Surrogate-model predictions

crystal  system  method  remark  result
bromellite (BeO)  S_{O}-S_{O} complex  ML-hybrid DFT (HSE06)  shallow levels aren't counted  (0/2−) CTL above the VBM 8.78 eV
theta-Al2O3  Y_{Al}-F_{O} complex  surrogate hybrid DFT (HSE06)  -  binding energy (positive = bound) for (F_{O}–Y_{Al})′ from F_{O}′ + Y_{Al}^{×} 1.21 eV